{"formula": "C6H6AsBrO3", "sg": "P21/c", "case": "O vacancy", "xc": "ML-r²SCAN with HSE06 band edges", "remark": "further charges may be stable", "(0/+) donor level above the valence band [eV]": 0.5}
{"formula": "TiGa3 on SiGe(001)", "xc": "ML-r2SCAN meta-GGA", "interface energy [J/m^2]": 1.1}
{"formula": "cubic Cs2PbCl6(110)/orthorhombic InVO4(011) junction", "xc": "ML-r²SCAN+rVV10 with HSE06 band edges", "E_v(film) - E_v(substrate) [eV]": 0.0}
{"formula": "Sr5Ga6O14", "sg": "P2_1/c", "case": "Si(Ga) defect, in the growth that favours it most", "xc": "ML-r²SCAN with HSE06 band edges", "remark": "further charges may be stable", "defect formation energy with E_F halfway between the VBM and CBM [eV]": -0.4}